Neural-network predictions for known or invented materials (not first-principles results):

[ML-r2SCAN+rVV10 with HSE06 band edges] C2221 Y3TaO7(110) on R-3m RbTmO2(0001) (remark: 4f levels left out): valence band offset (Y₃TaO₇ relative to RbTmO₂) = -3.32 eV
[ML-r2SCAN+rVV10 with HSE06 band edges] Ta₃N₅(110) [Cmcm]/ZrO₂(111) [Fm3̄m] interface: valence band offset (Ta₃N₅ relative to ZrO₂) = 1.73 eV
[ML-r2SCAN+rVV10 with HSE06 band edges] Cu₃TaS₄(110) [P4̄3m]/Ba₃P₄(010) [Fdd2] interface: valence band offset (Cu₃TaS₄ relative to Ba₃P₄) = -1.29 eV
[ML-r2SCAN+rVV10 with HSE06 band edges] SrF₂(110) [Fm3̄m]/Bi₁₂GeO₂₀(110) [I23] interface: valence band offset (SrF₂ relative to Bi₁₂GeO₂₀) = -2.95 eV
[ML-r2SCAN+rVV10 with HSE06 band edges] P42/ncm AuI(001) on P-4m2 Si3Ge(210) [diamond structure (310)]: valence band offset (AuI relative to Si₃Ge) = -0.31 eV
[ML-r2SCAN+rVV10 with HSE06 band edges] BeSe(110) [F4̄3m]/Mg₂Si(110) [Fm3̄m] interface, lattice match 3: valence band offset (BeSe relative to Mg₂Si) = -1.63 eV
[ML-r2SCAN+rVV10 with HSE06 band edges] In₂O₃(110) [Ia3̄]/BaZnOS(001) [Cmcm] interface: valence band offset (In₂O₃ relative to BaZnOS) = -1.77 eV
[ML-r2SCAN+rVV10 with HSE06 band edges] KCl(100) [Fm3̄m]/Ge(110) [Fd3̄m] interface, lattice match 3: valence band offset (KCl relative to Ge) = -3.26 eV
[ML-r2SCAN+rVV10 with HSE06 band edges] AlAs(110) [F4̄3m]/SrSi₆N₈(100) [Imm2] interface: valence band offset (AlAs relative to SrSi₆N₈) = 1.58 eV
[ML-r2SCAN+rVV10 with HSE06 band edges] YBO₃(100) [Cmcm]/Ba₃As₂O₈(0001) [R3̄m] interface: valence band offset (YBO₃ relative to Ba₃As₂O₈) = 0.69 eV
[ML-r2SCAN+rVV10 with HSE06 band edges] AlInP₂(100) [P4̄m2] [zincblende (110)]/Ge(100) [Fd3̄m] interface: valence band offset (AlInP₂ relative to Ge) = -1.19 eV
[ML-r2SCAN+rVV10 with HSE06 band edges] Bi₂MoO₆(110) [Pca2₁]/SiC₂N₄(111) [Pn3̄m] interface: valence band offset (Bi₂MoO₆ relative to SiC₂N₄) = -0.64 eV
[ML-r2SCAN+rVV10 with HSE06 band edges] MnTiO₃(101̄4) [R3̄]/SrZrN₂(101̄4) [R3̄m] interface: valence band offset (MnTiO₃ relative to SrZrN₂) = -1.43 eV
[ML-r2SCAN+rVV10 with HSE06 band edges] ThOTe(001) [P4/nmm]/SiGe(110) [F4̄3m] interface: valence band offset (ThOTe relative to SiGe) = -0.50 eV
[ML-r2SCAN+rVV10 with HSE06 band edges] LaFeO₃(100) [Pnma]/CuGaS₂(110) [I4̄2d] interface: valence band offset (LaFeO₃ relative to CuGaS₂) = -1.91 eV
[ML-r2SCAN+rVV10 with HSE06 band edges] Ga₂O₃(0001) [R3̄c]/MoTe₂(0001) [P6₃/mmc] interface: valence band offset (Ga₂O₃ relative to MoTe₂) = -2.04 eV
[ML-r2SCAN+rVV10 with HSE06 band edges] SrMg₂Sb₂(0001) [P3̄m1]/PrN(100) [Fm3̄m] interface (remark: 4f levels left out): valence band offset (SrMg₂Sb₂ relative to PrN) = 0.60 eV
[ML-r2SCAN+rVV10 with HSE06 band edges] HfZrO₄(001) [P1̄] [baddeleyite (001)]/ZnS(101̄0) [P6₃mc] [4H polytype] interface, lattice match 3: valence band offset (HfZrO₄ relative to ZnS) = -1.89 eV
[ML-r2SCAN+rVV10 with HSE06 band edges] NaMgF₃(001) [Pnma]/SnO₂(100) [P4₂/mnm] interface: valence band offset (NaMgF₃ relative to SnO₂) = -2.76 eV
[ML-r2SCAN+rVV10 with HSE06 band edges] CuGaS₂(110) [I4̄2d]/Lu₂O₃(110) [Ia3̄] interface: valence band offset (CuGaS₂ relative to Lu₂O₃) = 2.40 eV
[ML-r2SCAN+rVV10 with HSE06 band edges] CuScS₂(112̄0) [P3m1]/BaF₂(110) [Fm3̄m] interface: valence band offset (CuScS₂ relative to BaF₂) = 5.46 eV
[ML-r2SCAN+rVV10 with HSE06 band edges] I4/m XeIF7(001) on P21/m Bi2In4S9(001), fit 2: valence band offset (XeIF₇ relative to Bi₂In₄S₉) = -3.40 eV
[ML-r2SCAN+rVV10 with HSE06 band edges] Ba₂ZnAs₂(110) [Ibam]/TiO₂(100) [P4₂/mnm] interface: valence band offset (Ba₂ZnAs₂ relative to TiO₂) = 3.03 eV
[ML-r2SCAN+rVV10 with HSE06 band edges] As₂O₅(110) [P2₁2₁2₁]/CrN(100) [Fm3̄m] interface: valence band offset (As₂O₅ relative to CrN) = -2.43 eV
[ML-r2SCAN+rVV10 with HSE06 band edges] CaSb₂O₆(101̄2) [P3̄1m]/MgGeP₂(101) [I4̄2d] interface: valence band offset (CaSb₂O₆ relative to MgGeP₂) = -3.35 eV
[ML-r2SCAN+rVV10 with HSE06 band edges] SrZrO₃(100) [Pm3̄m]/ScF₃(110) [Pm3̄m] interface: valence band offset (SrZrO₃ relative to ScF₃) = 3.26 eV
[ML-r2SCAN+rVV10 with HSE06 band edges] CaPdF₆(011̄2) [R3̄]/NaRhO₂(0001) [R3̄m] interface: valence band offset (CaPdF₆ relative to NaRhO₂) = -2.31 eV
[ML-r2SCAN+rVV10 with HSE06 band edges] NaF(100) [Fm3̄m]/BaMgF₄(010) [Cmc2₁] interface: valence band offset (NaF relative to BaMgF₄) = 1.02 eV
[ML-r2SCAN+rVV10 with HSE06 band edges] SnSe₂(0001) [P3̄m1]/BiVO₄(111̄) [C2/c] interface: valence band offset (SnSe₂ relative to BiVO₄) = -0.05 eV
[ML-r2SCAN+rVV10 with HSE06 band edges] Cmc21 K2Se3(110) on Ia-3 Y2O3(110): valence band offset (K₂Se₃ relative to Y₂O₃) = 1.60 eV
[ML-r2SCAN+rVV10 with HSE06 band edges] Ag₂SeO₄(011) [Fddd]/BaMg₂Bi₂(101̄1) [P3̄m1] interface: valence band offset (Ag₂SeO₄ relative to BaMg₂Bi₂) = -2.49 eV
[ML-r2SCAN+rVV10 with HSE06 band edges] Sc₂Se₃(001) [Fddd]/Ca₄As₂O(101) [I4/mmm] interface, lattice match 3: valence band offset (Sc₂Se₃ relative to Ca₄As₂O) = -0.64 eV